Approximate values from a learned model for materials that may not exist.

ML-r2SCAN+rVV10 run on a-W₀.₅₆B₀.₂₃Li₀.₁₆Hf₀.₀₅O₂.₂₁ (remark: a learned potential made the glass) finished: ΔE_f = -2.4 eV/atom